Compound & Method & Remark & CBO (barrier for electrons) [eV] \\
\hline
Sr$_{0.6}$Sc$_{0.4}$O$_{1.2}$ on InGaAs$_{2}$ & ML-r2SCAN with hybrid band edges & a learned potential made the glass; this method failed a lab check & 2.42 \\